Surrogate-model predictions for real and hypothetical materials (not calculations).

1. Y₃CeS₆ in P2₁/m: ML-DFT-r2SCAN hole density of states mass 17 m_e
2. Y₂AsSe₂ in P312: ML-r²SCAN+rVV10 hole density of states mass 2.0 m_e
3. AgLa₄Na₃O₈ in Ibam: ML-r²SCAN+rVV10 hole density of states mass 5 m_e
4. SrB₂Se₄ in Cccm: ML-r²SCAN+rVV10 hole density of states mass 1.5 m_e
5. CeTl₂Cl₆ in P2₁/c: ML-r²SCAN+rVV10 hole density of states mass 5 m_e
6. Ba7CoFe6F34 in C2/m: ML-r²SCAN+U hole density of states mass 15 m_e
7. C8H8Cu2N8 in P21/c: ML-r²SCAN+rVV10 hole density of states mass 10 m_e
8. N2H6AuO2AsS2 in P-1: ML-r²SCAN+rVV10 hole density of states mass 3.3 m_e